Estimated by a model fitted to DFT

| Compound | Space group | Case | Method | Remark | Result |
|---|---|---|---|---|---|
| NiSi | Pnma | Mn migration by the vacancy mechanism, orthorhombic, on Si's site, paired with a vacancy of Si | surrogate r2SCAN | - | migration barrier 1.72 eV |
| Si | - | bismuth–manganese defect pair (Bi$_{Si}$–Mn$_{i}$) | ML-estimated HSE06 | - | E$_b$ (E$_F$ = E$_v$ + E$_g$/2, > 0 is attractive) -0.16 eV |
| ZnO | - | beryllium–nitrogen defect pair (Be$_{Zn}$–N$_{O}$) | surrogate HSE06 | - | E$_b$ ((Be$_{Zn}$-N$_{O}$)$^{-1}$ from Be$_{Zn}^{0}$ + N$_{O}^{-1}$, > 0 is attractive) -0.04 eV |
| monoclinic ZrO$_2$ | - | silicon–titanium defect pair (Si$_{O}$–Ti$_{Zr}$) | surrogate HSE06 | - | E$_b$ ((Si$_{O}$-Ti$_{Zr}$)$^{+6}$ from Si$_{O}^{+6}$ + Ti$_{Zr}^{0}$, > 0 is attractive) 1.07 eV |
| zinc-blende SiGe | F-43m | carbon–magnesium defect pair (C$_{Si}$–Mg$_{Si}$), chemically ordered alloy | surrogate HSE06 | shallow levels aren't counted | trap level E$_t$ − E$_v$ (0/-1) 0.16 eV |
| GaN | - | carbon–calcium defect pair (C$_{Ga}$–Ca$_{Ga}$) | estimated HSE06 | shallow levels aren't counted | trap level E$_t$ − E$_v$ (+1/0) 0.83 eV |
| ferroelectric orthorhombic HfO$_2$ | - | silver–magnesium defect pair (Ag$_{Hf}$–Mg$_{Hf}$) | ML-predicted HSE06 | shallow levels aren't counted | trap depth E$_c$ − E$_t$ (0/-1) 5.17 eV |
| α-quartz GeO$_2$ | - | boron–beryllium defect pair (B$_{Ge}$–Be$_{Ge}$) | estimated HSE06 | shallow levels aren't counted | trap level E$_t$ − E$_v$ (-2/-3) 4.04 eV |
| anatase (TiO$_2$) | - | titanium–vacancy defect pair (Ti$_{O}$–V$_{Ti}$) | ML-HSE06 | - | E$_b$ ((Ti$_{O}$-V$_{Ti}$)$^{0}$ from Ti$_{O}^{+4}$ + V$_{Ti}^{-4}$, > 0 is attractive) 3.88 eV |
| theta-Al$_2$O$_3$ | - | copper–potassium defect pair (Cu$_{i}$–K$_{i}$) | ML-estimated HSE06 | shallow levels aren't counted | trap level E$_t$ − E$_v$ (+3/+2) 1.63 eV |
| monoclinic Ga$_2$O$_3$ | - | silver–fluorine defect pair (Ag$_{Ga}$–F$_{O}$) | ML-HSE06 | - | E$_b$ (neutral pair from neutral constituents, > 0 is attractive) 3.8 eV |
| 3C-SiC | F-43m | germanium–titanium defect pair (Ge$_{Si}$–Ti$_{C}$) | estimated HSE06 | - | E$_b$ ((Ge$_{Si}$-Ti$_{C}$)$^{0}$ from Ge$_{Si}^{0}$ + Ti$_{C}^{0}$, > 0 is attractive) 0.06 eV |
| GaAs | - | lanthanum–vacancy defect pair (La$_{Ga}$–V$_{Ga}$) | ML-estimated HSE06 | - | E$_b$ ((La$_{Ga}$-V$_{Ga}$)$^{0}$ from La$_{Ga}^{0}$ + V$_{Ga}^{0}$, > 0 is attractive) 0.66 eV |
| zinc-blende InP | F-43m | Se on P's site next to interstitial Mn | estimated HSE06 | - | E$_b$ (neutral pair from neutral constituents, > 0 is attractive) 0.04 eV |
| Pt | - | V$_{Pt}$-mediated As$_{Pt}$ diffusion | estimated r2SCAN | - | migration barrier 0.94 eV |
| Cu$_2$O | Pn-3m | rhenium–beryllium defect pair (Re$_{Cu}$–Be$_{i}$) | ML-HSE06 | shallow levels aren't counted | trap level E$_t$ − E$_v$ (+1/0) 1.65 eV |
| Ge | - | V$_{Ge}$-mediated Cd$_{Ge}$ diffusion, charge state +2 | ML-estimated r2SCAN | - | migration barrier 1.13 eV |
| cubic ZnS | - | oxygen–zirconium defect pair (O$_{S}$–Zr$_{Zn}$) | ML-estimated HSE06 | - | E$_b$ (neutral pair from neutral constituents, > 0 is attractive) 0.55 eV |
| HfZrO4 | Pc | Na on Hf's site next to interstitial N, an ordered alloy | estimated HSE06 | - | E$_b$ (neutral pair from neutral constituents, > 0 is attractive) 4.23 eV |
| 2H-WS2 | P63/mmc | Se on S's site next to Se on S's site | ML-HSE06 | - | E$_b$ (neutral pair from neutral constituents, > 0 is attractive) -0.1 eV |
| TaN | P-6m2 | Re migration by the vacancy mechanism, WC-type, on N's site, paired with a vacancy of N | surrogate r2SCAN | - | migration barrier 4.77 eV |
| beta-Si3N4 | P63/m | P on Si's site next to interstitial Li | ML-predicted HSE06 | shallow levels aren't counted | trap level E$_t$ − E$_v$ (+2/0) 2.83 eV |
| tetragonal rutile SnO$_2$ | - | lithium–antimony defect pair (Li$_{Sn}$–Sb$_{Sn}$) | estimated HSE06 | shallow levels aren't counted | trap level E$_t$ − E$_v$ (+1/0) 0.6 eV |
| h-BN | - | nitrogen–rhenium defect pair (N$_{B}$–Re$_{B}$) | estimated HSE06 | - | E$_b$ ((N$_{B}$-Re$_{B}$)$^{0}$ from N$_{B}^{0}$ + Re$_{B}^{0}$, > 0 is attractive) 1.75 eV |
| AlN | - | scandium–tin defect pair (Sc$_{Al}$–Sn$_{Al}$) | ML-estimated HSE06 | - | E$_b$ ((Sc$_{Al}$-Sn$_{Al}$)$^{+1}$ from Sc$_{Al}^{0}$ + Sn$_{Al}^{+1}$, > 0 is attractive) -0.02 eV |
| cubic Y2O3 | Ia-3 | Ge on Y's site next to interstitial Cu | ML-estimated HSE06 | shallow levels aren't counted | trap level E$_t$ − E$_v$ (-3/-4) 5.64 eV |
| 2H-MoS2 | P63/mmc | F on S's site next to Si on Mo's site | ML-HSE06 | - | E$_b$ ((F$_{S}$-Si$_{Mo}$)$^{-1}$ from F$_{S}^{0}$ + Si$_{Mo}^{-1}$, > 0 is attractive) 1.41 eV |
| ZnSe | - | ruthenium diffusing interstitially, charge state +1 | ML-r2SCAN | - | migration barrier 0.62 eV |
| CaF2 | Fm-3m | Hf on Ca's site next to N on F's site | ML-HSE06 | - | E$_b$ ((Hf$_{Ca}$-N$_{F}$)$^{+4}$ from Hf$_{Ca}^{+2}$ + N$_{F}^{+2}$, > 0 is attractive) -1.19 eV |
| romarchite (SnO) | - | aluminum–lithium defect pair (Al$_{Sn}$–Li$_{i}$) | ML-HSE06 | shallow levels aren't counted | trap level E$_t$ − E$_v$ (+1/0) 0.03 eV |
| ceria (CeO2) | Fm-3m | complex formed by O-site Cl and Ce-site Ag | ML-HSE06 | shallow levels aren't counted | trap level E$_t$ − E$_v$ (+3/+2) 0.53 eV |
| ZnTe | - | chlorine–manganese defect pair (Cl$_{i}$–Mn$_{i}$) | ML-HSE06 | - | E$_b$ ((Cl$_{i}$-Mn$_{i}$)$^{0}$ from Cl$_{i}^{-1}$ + Mn$_{i}^{+1}$, > 0 is attractive) 0.75 eV |